Machine-learning estimates, not calculations

{"compound": "Fd-3m LiGa(111) on Pmmn Cu3Al(100)", "method": "estimated r2SCAN+rVV10", "W_sep [J m⁻²]": 1.54}